* Mg4Ir3Cu (space group I4/mmm): ML-DFT-r2SCAN maximum plasma energy ħω_p 5.82 eV